Estimates from a network trained on simulations for possibly hypothetical materials

At the ML-r2SCAN+rVV10 with HSE06 band edges level, Fm-3m CaF2(111) on P41212 TeO2(101) shows a valence offset (film less substrate) of -2.48 eV.
According to ML-r2SCAN, the (210) surface of BaAg11 (space group I41/amd) has a work function of 3.63 eV.